crystal	symmetry	system	functional	mean lattice thermal conductivity with one isotope of each element at 300 K by the Boltzmann equation in r2SCAN [W/(m K)]
MgCd3InPSe4	P-1, No. 2	temperature: 300	ML-r²SCAN+rVV10	3.3
Sc5Nb2CuO14	Cmmm	temperature: 300	ML-r²SCAN	7.1